# Output of a DFT surrogate (not simulated directly)

ML-r2SCAN meta-GGA run on Y9La3Rb4S16 (P-6m2) finished: wavelength at the reflectance minimum = 526 nm
ML-r2SCAN meta-GGA run on GaMnMo2 (Imm2) finished: electronic DOS at the Fermi energy = 0.549 per eV per atom
ML-r2SCAN meta-GGA run on Fe2PdMg (I4/mmm) finished: hydrostatic bulk modulus = 118 GPa
ML-r2SCAN meta-GGA run on Y3Sc3Sb2Pd (Pm) finished: ε″ (interband, 3 eV) = 10.2